Estimates, from a fitted model

ML-estimated optical dielectric constant
BaCr2S4 | 7.1
Cl10Ni3Se | 3.85
Cs4I21Nd3Sn2 | 3.98
EuCoO3 | 7.3
GaHoO3 | 3.76
Ca1.88Ba0.12MgAs2 | 7.4
Zn1.55Sn0.45N2 | 6.4
Ag2Cu2O12S3 | 3.32
Ga2FeTe4 | 10.0
AlDyGa2O7Pb | 3.59
YbFeSe3 | 11.6
Cu2CoGeSe4 | 11.3
Pb0.95Sn0.05Br2 | 5.5
EuCr2S4Br4 | 5.8
potassium calcium fluoride | 1.93
GaO3Tb | 3.93
AlB2InO6 | 3.17
In0.5B0.5N (P63mc, hexagonal) | 5.5
Mn3Rb2S4 | 4.41
O3TbYb | 3.89
H4Zr | 7.3
Ga5P2.88As0.12Se3 (Pmm2, orthorhombic) | 8.0
Sr0.08Ba0.92HI | 4.31
AlF4 | 2.09
Al2BaHgS5 | 4.89
yttrium(III) selenide | 6.4
Al2GaN7Sc4 | 6.6
As2S2.95Te0.05 | 7.1
O2.95S0.05Tl2 (Ia-3, cubic) | 6.2
potassium thiogallate | 4.07
As4S9 | 6.8
GeMg2P4Si | 7.9